compound & space group & system & functional & remark & result \\
\hline
C4H12ORe & C2/c, #15 & (010)-oriented surface & ML-r2SCAN+U+rVV10 & - & ionization energy 4.45 eV \\
Ca6Si2C3 & P-1, #2 & Ca–Si exchange defect, charge: 0 & ML-r2SCAN & - & energy to exchange two nearby atoms 3.38 eV \\
CaN2 (calcium pernitride) & P-3m1, #164 & - & ML-r2SCAN+rVV10 & - & shear modulus 39.4 GPa \\
Hf3CN & R3m, #160 & - & ML-PBEsol & - & formation energy -1.18 eV per atom \\
InGaAs2(001) covered by YPd3 & - & - & ML-r2SCAN with HSE06 band edges & this method failed a lab check & electron barrier -0.12 eV \\
Pr2OBr3 & C2/m, #12 & - & ML-r2SCAN+rVV10 & - & mean lattice thermal conductivity with one isotope of each element at 300 K by the Boltzmann equation in r2SCAN 2.69 W/(m K) \\
Ra2SrSc2O6 & I4/mmm, #139 & fluorine substitutional on oxygen & ML-HSE06 & further charges may be stable & transition level above valence band (+1/0) 3.67 eV \\
LaHf9Sb2O16 & P-42m, #111 & - & ML-r2SCAN & - & shear modulus 82 GPa \\
Co(0001) on LiNbO3(11−20) (lithium niobate structure) & - & - & ML-r2SCAN+rVV10 with HSE06 band edges & - & electron barrier 1.05 eV \\
Li4TlF7 & F-43m, #216 & - & ML-HSE06 & - & estimated band gap 5.56 eV \\
molybdenum mononitride (0001) covered by gallium(010) & - & - & ML-r2SCAN+rVV10 & this method failed a lab check & work of separation 2.39 J/m² \\
junction between gallium antimonide and Al0.5In0.5As on a (110) GaSb substrate & - & - & ML-HSE06 + spin-orbit coupling & this method failed a lab check & hole barrier from the first layer into the second 0.75 eV \\